According to ML-r2SCAN with HSE06 band edges, a zirconium monovacancy (V_Zr) in Si3ZrO8 in #121 (in the growth that favours it most) (remark: further charges may be stable) has a formation energy E_f of the defect with charge 0 for a Fermi level at the top of the valence band of 8.51 eV.

According to ML-r2SCAN+rVV10 with HSE06 band edges, an oxygen substitutional on antimony (O_Sb) in ordered AlSb0.75As0.25 in #215 (in the growth that favours it most) (remark: further charges may be stable) has a formation energy E_f of the defect with charge 0 for a Fermi level at the top of the valence band of 3.34 eV.

According to ML-r2SCAN with HSE06 band edges, a thulium self-interstitial (Tm_i) in thulium aluminum garnet in #53 (in the growth that favours it most) (remark: further charges may be stable) has a formation energy E_f of the defect with charge 0 for a Fermi level at the top of the valence band of 8.55 eV.

According to ML-r2SCAN with HSE06 band edges, a lithium substitutional on magnesium (Li_Mg) in Sr2Mg4Si3Ge3As12 in #2 (in the growth that favours it most) (remark: further charges may be stable) has a formation energy E_f of the defect with charge 0 for a Fermi level at the top of the valence band of 0.76 eV.

According to ML-r2SCAN with HSE06 band edges, a carbon substitutional on oxygen (C_O) in YMo2SbO9 in #15 (in the growth that favours it most) (remark: further charges may be stable) has a formation energy E_f of the defect with charge 0 for a Fermi level at the top of the valence band of 5.42 eV.

At the ML-r2SCAN with HSE06 band edges level, a lithium substitutional on zinc (Li_Zn) in NaZnP in #129 (in the growth that favours it most) (remark: further charges may be stable) shows a formation energy E_f of the defect with charge 0 for a Fermi level at the top of the valence band of 0.40 eV.

According to ML-r2SCAN with HSE06 band edges, a fluorine substitutional on oxygen (F_O) in barium oxide in #194 (in the growth that favours it most) (remark: further charges may be stable) has a formation energy E_f of the defect with charge 0 for a Fermi level at the top of the valence band of 0.94 eV.

At the ML-r2SCAN with HSE06 band edges level, an indium antisite on the silver site (In_Ag) in AgHg2InS4 in #31 (in the growth that favours it most) (remark: further charges may be stable) shows a formation energy E_f of the defect with charge 0 for a Fermi level at the top of the valence band of 0.75 eV.

According to ML-r2SCAN+rVV10 with HSE06 band edges, a sulfur antisite on the tellurium site (S_Te) in Na2SiTe2S in #36 (in the growth that favours it most) (remark: further charges may be stable) has a formation energy E_f of the defect with charge 0 for a Fermi level at the top of the valence band of 0.00 eV.

At the ML-r2SCAN+rVV10 with HSE06 band edges level, a selenium monovacancy (V_Se) in HoSe3 in #11 (in the growth that favours it most) (remark: further charges may be stable) shows a formation energy E_f of the defect with charge 0 for a Fermi level at the top of the valence band of 0.48 eV.

According to ML-r2SCAN with HSE06 band edges, hydrogen in an interstitial position (H_i) in palladium sulfide in #84 (in the growth that favours it most) (remark: further charges may be stable) has a formation energy E_f of the defect with charge 0 for a Fermi level at the top of the valence band of 0.78 eV.

According to ML-r2SCAN with HSE06 band edges, interstitial O in HfTe3O8 in Ia-3 (in the growth that favours it most) (remark: further charges may be stable) has a formation energy E_f of the defect with charge 0 for a Fermi level at the top of the valence band of 2.24 eV.